Estimates, from a fitted model

# ML-estimated lowest direct gap [electron-volts]; ML-estimated band-gap energy [eV]
NbFO is 1.62 1.36
AsBiSSe₂ is 0.84 0.78
AgBr₇La₂ is 4.18 4.19
SrGaAgS3 is 3.07 2.66
VGeIr is 1.75 0.85
CdSiAg2S4 is 2.97 2.72
Cd₃Te₂F₂ is 2.43 2.03
Nd₁.₅Sb₀.₅S₃ is 2.05 1.90
MoRe₀.₀₃Se₁.₉₇ is 1.41 1.45
TiAg₄Se₄ is 1.54 1.28
Y2Ge2Te4S is 0.83 0.69
iron sesquisulfide is 0.99 0.82
Ge₀.₁₆Sn₀.₈₄S is 1.35 1.28
AlTe is 2.36 2.08
In₄GeC₄ is 1.34 1.18
Rb₃ScI₆ is 3.16 2.92